At the ML-r2SCAN+U+rVV10 level, trigonal Ca1 I2 (space group No. 164) shows an average electron effective mass of 0.8 m_0.
According to an ML model of the study of a defect (r2SCAN+rVV10, against HSE06's band edges), S on Br's site in LaTeBr (space group Pnma) (remark: further charges may be stable) has an E_form (mid-gap Fermi level, growth conditions favoring the defect) of 0.3 eV.